Machine-learning estimates, not calculations

P21/m Ir4Si5(001) on F-43m AlAs(100) | estimated r2SCAN+rVV10 (remark: this method failed a lab check: work of separation) | work of separation 2.41 J/m²
FeB-type ZrGe(010)/rhombohedral GeTe(11-20) | estimated r2SCAN+rVV10 (remark: this method failed a lab check: work of separation) | work of separation 1.69 J/m²
cubic HfB₁₂(100)/rhombohedral NaNO₃(10-14) | estimated r2SCAN+rVV10 (remark: this method failed a lab check: work of separation) | work of separation 0.82 J/m²
cubic ZrMo₂(111)/orthorhombic SrSn(001) | estimated r2SCAN+rVV10 | work of separation 2.34 J/m²
B2 VTc(110)/tetragonal ZnP₂(001) | estimated r2SCAN+rVV10 (remark: this method failed a lab check: work of separation) | work of separation 2.28 J/m²
Fm-3m Co2FeAl(110) on R-3 CaPtF6(01-12) | estimated r2SCAN+rVV10 (remark: this method failed a lab check: work of separation) | work of separation 1.11 J/m²
Fm-3m Ir(100) on R-3m KErS2(10-14) | estimated r2SCAN+rVV10 (remark: this method failed a lab check: work of separation) | work of separation 1.65 J/m²
orthorhombic Ag₃Sn(100)/hexagonal Ti(0001) | estimated r2SCAN+rVV10 | work of separation 3.16 J/m²